Predictions of a model fitted to DFT (not calculations).

When the silver(111)/indium(110) interface is calculated with ML-r2SCAN+rVV10, the junction contact potential is 0.46 eV.